Surrogate-model predictions for possibly hypothetical materials.

We ran ML-r²SCAN+rVV10 on the ScPdSb (110)/CuGaS$_{2}$ (110) interface (remark: this method failed a lab check) and found that its interfacial work of separation is 1.12 J m-2. We ran ML-r²SCAN+rVV10 on the La$_{5}$Tl$_{4}$In$_{2}$Ag$_{3}$Te$_{4}$(11$\bar{1}$) surface [C2/m] and found that its E$_{surf}$ is 0.80 J m-2. When ordered Al$_{0.25}$In$_{0.75}$CrSe$_{3}$ [P2$_{1}$] is calculated with ML-r²SCAN and r²SCAN+rVV10, the electronic part of the relative permittivity (ε$_{el}$) is 9.2. When a $\mathrm{Sb_{Ge}}$ center in germanium disulphide (GeS$_{2}$) [P2$_{1}$/c] is calculated with ML-r²SCAN+rVV10 with HSE06 band edges (remark: further charges may be stable), the transition level ε(0/-1) measured from the VBM is 2.10 eV. When a PdGa (110) contact to In$_{4}$Sn$_{3}$O$_{12}$ (001) is calculated with ML-r²SCAN+rVV10 with HSE06 band edges (remark: this method failed a lab check), the E$_{c}$ − E$_{F}$ at the interface is -0.24 eV. We ran ML-r²SCAN+rVV10 with HSE06 band edges on single-layer WS$_{2}$ contacted by ZrSiSe (remark: this method failed a lab check) and found that its E$_{c}$ − E$_{F}$ at the interface is 1.16 eV. We ran ML-r²SCAN+rVV10 on ScTeI [Pmmn] (temperature: 300) and found that its isotopically pure average lattice thermal conductivity at 300 K (r2SCAN, BTE) is 3.3 W/m-K. We ran ML-r2SCAN meta-GGA on Hf3Th14SnH16N18 [P63/mmc] and found that its bulk modulus K is 136 GPa. When a dilute Si impurity in elemental rhodium (Rh) is calculated with ML-r2SCAN meta-GGA, the solution energy relative to the elemental solute is -1.57 eV. We ran ML-HSE06 hybrid DFT on Rb vacancy in RbKGa2F8 [I-4] (remark: further charges may be stable) and found that its transition level ε(0/-1) measured from the VBM is 1.32 eV. When F and O on each other's sites in YbOF [R-3m] (charge: 0) is calculated with ML-r2SCAN meta-GGA, the formation energy of a pair of neighbouring anti-site defects is 0.61 eV. We ran ML-r²SCAN+rVV10 on Mg$_{2}$Ti$_{6}$Zn intermetallic [Fmmm] and found that its estimated band gap E$_{g}$ is 0.00 eV. When K$_{2}$LiNpS$_{4}$ (potassium lithium neptunium sulfide) [P2/m] is calculated with ML-r2SCAN meta-GGA, the bulk modulus K is 32.3 GPa. When PuSb$_{4}$O$_{12}$ [Im$\bar{3}$] is calculated with ML-r²SCAN, quasi-harmonic to first order, the r2SCAN-calculated average linear thermal expansivity at T = 300 K is 4.8 ×10⁻⁶ K⁻¹. We ran ML-HSE06 hybrid DFT on PbSiO4 [I-4] and found that its estimated band gap E$_{g}$ is 3.38 eV. We ran ML-r²SCAN+U on Ba$_{2}$MnHgBi$_{2}$O$_{9}$ [C2/m] and found that its estimated band gap E$_{g}$ is 0.39 eV. When a (105)-oriented surface of K$_{2}$CoNpO$_{6}$ (potassium cobalt neptunium oxide) [I4/mmm] is calculated with ML-RPBE, the RPBE adsorption energy of CO is -0.32 eV. When the (110) surface of NaCaCrH6 [F-43m] is calculated with ML-r2SCAN meta-GGA, the ionization potential is 5.12 eV. We ran ML-DFT (PBEsol) on Sc$_{2}$W$_{3}$Ga intermetallic [P6$_{3}$/mmc] and found that its modulus of rigidity is 70 GPa. We ran an ML model of the study of a defect (r²SCAN, against HSE06's band edges, with one trapped carrier's self-interaction removed) on a $\mathrm{As_{i}}$ center in dimagnesium silicate (Mg$_{2}$SiO$_{4}$) [Fd$\bar{3}$m] (remark: further charges may be stable) and found that its defect formation energy E$_{f}$ (E$_{F}$ at midgap, most favorable chemical potentials) is 8.55 eV. We ran ML-r2SCAN meta-GGA on CaAs$_{2}$O$_{6}$ [C2/c] and found that its effective mass of electrons is 0.55 m₀. When NbHS2 [R3m] is calculated with ML-r²SCAN+rVV10, the E$_{form}$ is -1.01 eV/atom. When a Fe (110)/W$_{2}$B (101) stack is calculated with ML-r²SCAN+rVV10 (remark: this method failed a lab check), the interfacial work of separation is 5.02 J m-2. When CaLa$_{2}$Ga$_{3}$ intermetallic [P4/mmm] is calculated with ML-r2SCAN meta-GGA, the modulus of rigidity is 28.1 GPa.